Estimates, from a fitted model

ML-estimated incompressibility [GPa]
Nd2Cd4Hg2O9: 116
Be₂Ga₂Sb₂₄Ru₉: 108
Ta₀.₂Gd₀.₈C₀.₄₄Pd₃: 159
FeOS (P21/c): 128
EuVSe₄: 40.9
Sn₂SN: 45.3
Sr4Sn5Si4O22: 110
NbSbPbBr₄O₃: 27.1
Co0.93Mn0.07Cr2O4: 208
LiAg3Rh1.3Ga0.7O6: 117
Nb₆AlSiC₄: 211
CaDyAlSiO₆: 155
CsBa₃Zn₃Cl₁₃: 21.4
Al₀.₃Ga₀.₇PO₄: 38.8
CoCuBO₄: 142
CeTm: 30.1
Ga₂HgO₄ (Fd3̄m): 177
MnW₂C₃: 326
Ir₀.₇₆Re₀.₂₄ (P6₃/mmc): 363
SnGeSe: 42.6
CeWN₂ (Pnma): 224
B2Pt: 274
Ca₂IrSe₄: 63
Na₀.₁₅Ag₀.₈₅O: 80